Machine-learning estimates, not calculations

{"compound": "monoclinic HfTe₃ (001) with a tetragonal MnPd (001) overlayer", "method": "surrogate r²SCAN+rVV10", "work of separation per unit area [J m-2]": 1.96}
{"compound": "trigonal Ho₂O₂Se (0001) with a cubic Pt (111) overlayer", "method": "surrogate r²SCAN+rVV10", "remark": "this method failed a lab check: work of separation", "work of separation per unit area [J m-2]": 1.36}